Within ML-r2SCAN+rVV10 with HSE06 band edges, layered boron nitride-type BN (0001) with a Ta (110) overlayer is found to have an n-type Schottky barrier height of 3.27 eV.
Within ML-r2SCAN with HSE06 band edges, a Pd2Ge/Si (111) Schottky junction (remark: this method failed a lab check) is found to have an n-type Schottky barrier height of 0.60 eV.
monoclinic ZrAuPt6 [C2/m, No. 12] was studied in ML-r2SCAN, where its ħω_p equals 3.96 eV.
the NaInS2 (10-14)/Ge2As2Te5 (0001) interface was studied in ML-r2SCAN+rVV10 with HSE06 band edges, where its band offset VBM(NaInS2) − VBM(Ge2As2Te5) equals -1.24 eV.
Within ML-r2SCAN, the (331) surface of LiTi2Sn [Fm-3m] is found to have a work function of 3.65 eV.
Within ML-r2SCAN, an IrSi/Ga2AsSb (001) Schottky junction is found to have an energy per unit interface area of 1.15 J/m².
Within ML-r2SCAN, glassy Zr0.42La0.23Hf0.22Mg0.13O1.755 (remark: a learned potential made the glass) is found to have a low-frequency dielectric constant of 22.2.
Within ML-r2SCAN with hybrid band edges, the B0.6Al0.4O1.5/Ge heterojunction (remark: a learned potential made the glass; this method failed a lab check) is found to have a band offset CBM(B0.6Al0.4O1.5) − CBM(Ge) of 4.23 eV.
Within ML-r2SCAN, the crystalline CuPt–ZrO2 interface (remark: a learned potential made the glass) is found to have an ideal work of separation with unrelaxed surfaces of 1.23 J/m².
Pt3La on amorphous Al2O3 was studied in ML-r2SCAN (remark: a learned potential made the glass; this method failed a lab check), where its effective workfunction Φ_eff equals 4.19 eV.
the junction between β-AlxIn1−xGaO3 (x = 0.75) and β-AlGaO3, pseudomorphic on β-Al0.25In0.25Ga1.5O3(001) was studied in an ML model of a dielectric-dependent hybrid with spin–orbit coupling (remark: this method failed a lab check), where its band offset CBM(β-AlGaO3) − CBM(β-Al0.75In0.25GaO3) equals 0.41 eV.
Within ML-r2SCAN+rVV10, glassy Hf0.69La0.23Si0.08O1.885 (remark: a learned potential made the glass) is found to have an E_form of -3.70 eV per atom.
M'-GdTaO4 was studied in ML-r2SCAN, where its K0 equals 162 GPa.
P on Si's site in In2Si2O7 [C2/m] was studied in ML-DD-RSH-CAM (remark: further charges may be stable), where its charge-state transition level (0/+1) referenced to the VBM equals 6.51 eV.
Within ML-r2SCAN+rVV10, a (110) slab of monoclinic Tb4MgS7 [Cm, No. 8] is found to have a surface energy σ of 0.92 J/m².
Within ML-r2SCAN, ruthenium containing dissolved lead at 850 kelvin is found to have a free energy of solute segregation to grain boundaries of -0.99 eV.
tetragonal Mo2IrCo5B2 [P4/mbm, No. 127] was studied in ML-r2SCAN, where its ΔEf equals -0.11 eV per atom.
tetragonal Li6MnCl8 [I4/mmm, No. 139] was studied in ML-r2SCAN, where its me* equals 7.4 m_e.
tetragonal WRu [P4/mmm, No. 123] was studied in ML-r2SCAN, where its ħω_p equals 7.76 eV.
hexagonal Sc6Al6GaGe3Rh2 [P-62m, No. 189] was studied in ML-r2SCAN, where its ΔEf equals -0.86 eV per atom.
orthorhombic BaYAuSe2S [Cmcm, No. 63] was studied in ML-r2SCAN+rVV10, where its shear modulus μ equals 30.4 GPa.
Within ML-r2SCAN+rVV10 with HSE06 band edges, an AlB2-type YSi2 (10-10)/tetragonal GeO2 (100) Schottky contact (remark: this method failed a lab check) is found to have an n-type Schottky barrier height of -0.08 eV.
the V2AlC (0001)/TiIr3 (110) interface, coincidence cell 3 was studied in ML-r2SCAN+rVV10 (remark: this method failed a lab check), where its interfacial work of separation equals 6.05 J/m².
tetragonal ordered Zn0.75Cd0.25Te [P-4m2, No. 115] was studied in ML-r2SCAN+rVV10 (remark: without LO-TO splitting), where its maximum zone-center phonon frequency (no LO-TO splitting) equals 193 cm^-1.